We used a machine-learned model to estimate what the named method would give for every value below; these are not calculations or measurements. Some random noise has been added.

With exchange and correlation described by surrogate HSE06, the trap binding energy (last interstitial only, all species neutral, positive if trapped) for a single Ag interstitial bound to a dopant-vacancy complex of composition MgV in diamond cubic Si (Fd-3m) is about 3.10 eV.
The binding energy (neutral defects, positive = bound) obtained with surrogate HSE06 for As_Ge-Hf_i in zinc-blende SiGe (F-43m, compositionally ordered alloy) is about 0.5 eV.
With the surrogate HSE06 functional, the binding energy (positive if they attract) (between neutral defects) for the Cr(Ge)–F(Si) complex in zinc-blende SiGe (F-43m, #216, ordered arrangement of the alloy atoms) works out to 2.5 eV.
Q: What is the surrogate HSE06 binding energy (positive if they attract) (between neutral defects) for the Cr_Ge–Zr_Ge complex in diamond-cubic germanium? A: about 1.4 eV.
In this work, the trapping energy (energy released when the neutral cluster binds one more neutral interstitial) for the defect in α-germanium made by adding interstitial Cu to a cluster of three In substituted next to a vacancy at the surrogate HSE06 level is 1.2 eV.
Entry for a boron–hafnium defect pair (B$_{i}$–Hf$_{i}$) in zinc blende SiGe (alloy with ordered site occupancy): surrogate HSE06 association energy (neutral defects, positive means attraction) = 2.09 eV.
Within the surrogate HSE06 approximation, the binding energy (positive if they attract) (between neutral defects) for a defect pair of a lithium-on-germanium substitution and a sulfur-on-silicon substitution (Li_Ge–S_Si) in zincblende Si0.5Ge0.5 (alloy with ordered site occupancy) takes the value 3.1 eV.
For La_Si-W_i in zinc-blende SiGe (alloy in an ordered configuration), we find the surrogate HSE06 binding energy (positive = bound) for neutral defects to be 1.95 eV.
The binding energy E_b (neutral defects, isolated defects minus complex) that surrogate HSE06 assigns to Hf on Si's site next to interstitial Na in diamond cubic Si (Fd-3m) is about 1.3 eV.
Estimated total binding energy (energy released on assembling the neutral cluster from isolated neutral defects) for a vacancy with three Ga and one In on neighbouring lattice sites in diamond-cubic germanium (No. 227) (surrogate HSE06): 2.8 eV.
The surrogate HSE06 binding energy E_b for neutral defects (positive means attraction) for a nearest-neighbor Na_{Ge}–W_{Ge} pair in zincblende Si0.5Ge0.5 (an ordered alloy) is 1.05 eV.
For the binding energy (positive if they attract) (between neutral defects) of a Sn–Mg defect pair (SnGe–MgGe) in Ge, surrogate HSE06 yields 0.2 eV.
Within the surrogate HSE06 approximation, the overall binding energy for the dopant-decorated vacancy P2SnV in α-Ge (remark: all defects neutral) takes the value 3.4 eV.
Surrogate HSE06 binding energy (positive if they attract) (between neutral defects) for interstitial H next to interstitial Sc in diamond cubic Si (Fd-3m): about 1.6 eV.
Turning to Ta at an interstitial site held at the vacancy-centred Be3V cluster in diamond cubic Si (Fd-3m), the surrogate HSE06 interstitial trapping energy (energy before capture minus energy after, neutral charge states throughout) amounts to 2.84 eV.
